# Surrogate-model predictions for known or invented materials (not calculations)

formula & method & remark & unrelaxed work of separation [J/m²] \\
\hline
interface between triniobium aluminide and amorphous zirconia, with 2 interfacial O atoms per nm² & ML-DFT (r2SCAN) & a learned potential made the glass & 3.2 \\